Estimates, from a fitted model

# ML-estimated volume per atom [Å³]; ML-estimated Debye temperature [kelvin]; ML-estimated formation enthalpy [eV/at.]; ML-estimated bulk modulus [gigapascals]; ML-estimated melting point [K]
Fe$_{5}$PB$_{1.9}$Ba$_{0.1}$ = 10.14, 540, -0.35, 188, 1700
Rb$_{2}$Ti$_{2}$Si$_{4}$O$_{13}$ = 13.27, 550, -3.1, 99, 1600
LaH$_{12}$Br$_{3}$O$_{6}$ = 12.55, 255, -1.3, 22.7, 560
Se$_{4}$SiZn$_{2}$ = 23.4, 256, -0.76, 48.6, 1300
Ta$_{3.3}$Sb$_{0.7}$ = 18.54, 256, -0.15, 177, 2300
Rb2HfTlI7 = 43.3, 102, -1.3, 11.9, 860
MgCu$_{6}$Si$_{6}$ = 14.20, 434, -0.09, 117, 1100
CaSc$_{2}$CuO$_{5}$ = 11.51, 545, -3.1, 151, 2100
NaGa$_{7}$ = 20.3, 261, -0.09, 49.4, 530
AlVAsO$_{6}$ = 11.73, 536, -2.3, 84, 1400
Sr$_{6}$CuH$_{8}$ClN$_{2}$ = 16.26, 328, -0.8, 39.9, 1100
Sc$_{2}$S$_{3}$Se$_{12}$ = 26.0, 171, -0.56, 18.9, 730
SrMg$_{2}$V$_{2}$O$_{8}$ = 12.19, 494, -2.9, 89, 1500
TcAs$_{2}$H$_{18}$O$_{6}$I$_{2}$ = 12.58, 213, -0.65, 13.5, 470
Tl$_{4}$Pb$_{2}$N$_{5}$O$_{10}$ = 16.76, 153, -0.44, 26.3, 590
Y$_{3}$Si$_{2}$S$_{8}$Br = 22.5, 300, -1.7, 51, 1400